Neural-network predictions for real and hypothetical materials

Calculations on the (011) surface of CaGeO3 in Cmcm with ML-r2SCAN yield an E_surf of 1.0 J/m^2.
Calculations on BaNi2As2O8 in R-3 with ML-r²SCAN+U (remark: without LO-TO splitting) yield a highest-frequency Γ mode without LO–TO splitting of 891 cm-1.
With ML-r2SCAN, we obtain for amorphous Al41Y30Hf29 oxynitride with 57% N (remark: a learned potential made the glass) a low-frequency dielectric constant of 18.
With ML-r²SCAN+rVV10, we obtain for Mo₂C(111) (ζ-Fe2N type) with a V(110) overlayer (remark: this method failed a lab check) an ideal work of separation of 4.8 J/m^2.
Calculations on the (012) surface plane of TiTaSi in #69 with ML-r2SCAN yield a work function φ of 4.2 eV.
Calculations on ZrH₂(112)/SnSe₂(0001), lattice match 2 with ML-r²SCAN+rVV10 (remark: this method failed a lab check) yield an ideal work of separation of 1.8 J/m^2.
Calculations on Sr₃FeN₃ in #2 with ML-r²SCAN+U and HSE06 yield a static ε_r of 16.
Calculations on Cu on Mg's site in MgSrTeSe in R3m with ML-r²SCAN+rVV10 with HSE06 band edges (remark: further charges may be stable) yield a trap level E_t − E_v (1−/0) of 0.6 eV.
With ML-r2SCAN, we obtain for V₁₂Zn₃In₆Ga₃₀Si in #62 a formation enthalpy of -0.2 eV atom⁻¹.
With ML-r2SCAN, we obtain for HfMoCo₂Si₂ in #31 a compression modulus of 224 GPa.
Calculations on Li₃PO₄(110) (lithiophosphate type) with a Ni(001) overlayer with ML-r²SCAN+rVV10 with HSE06 band edges yield a barrier height Φ_Bn of 4.4 eV.
With ML-r2SCAN, we obtain for the (001) surface plane of Li₂Y₅In₉ in #129 an E_surf of 0.8 J/m^2.
With ML-r2SCAN, we obtain for a neutral yttrium vacancy defect in Y₂Mg₂Al in #15 (Y-rich) a formation energy E_f of 2.1 eV.
With ML-r2SCAN, we obtain for HfTi₂Si₆ in #63 a G of 110 GPa.
With ML-r2SCAN, we obtain for a dilute Ru solute in Pd in Fm-3m a solution energy referenced to the solute's elemental chemical potential of 0.5 eV.
With ML-r2SCAN, we obtain for crystalline HfWN2 on amorphous SiO2 (remark: a learned potential made the glass) an unrelaxed W_ad of 0.7 J/m^2.
With ML-PBEsol, we obtain for the (101̄2) surface plane of Mn₅Sb₃O in #193 a work function φ of 4.3 eV.
Calculations on Al-ended LiAlO₂(101) (γ-LiAlO2 type) with a Rh(001) overlayer with ML-r²SCAN+rVV10 with HSE06 band edges yield a barrier height Φ_Bn of 3.5 eV.
Calculations on Rb₂TiWO₆ in #146 with ML-HSE06 yield a predicted band gap of 4.5 eV.
Calculations on 1L PtTe₂ contacted by VSe₂ with ML-r²SCAN+rVV10 with HSE06 band edges (remark: this method failed a lab check) yield a barrier height Φ_Bn of 0.8 eV.
Calculations on WNbCo2Si2 in Pmn21 with ML-r2SCAN yield a formation enthalpy of -0.5 eV atom⁻¹.
With ML-r2SCAN, we obtain for amorphous Fe34Co39Zr27 (remark: a learned potential made the glass; the modulus is about 15% above a fully relaxed glass's) a Young's modulus of 121 GPa.
With ML-r²SCAN+U, we obtain for BaAgCuF₆ in #5 (remark: without LO-TO splitting) a highest-frequency Γ mode without LO–TO splitting of 466 cm-1.
Calculations on the (010) surface of AgBiS2 in Ibam with ML-r2SCAN yield an ionization energy of 5.1 eV.